Surrogate-model predictions

When Pnma Sr3SiO(100) on Cmcm Al2TiO5(010) is calculated with ML-r²SCAN+rVV10, the work of separation is 1.15 J/m².